Within ML-r²SCAN+U+rVV10 and HSE06, orthorhombic nickel chromite in Imma, #74 is found to have a static ε<sub>r</sub> of 9.
Within ML-DFT-r2SCAN, the (11-20) surface of Ca2TiO4 in P-3m1 is found to have a surface energy σ of 0.9 J/m^2.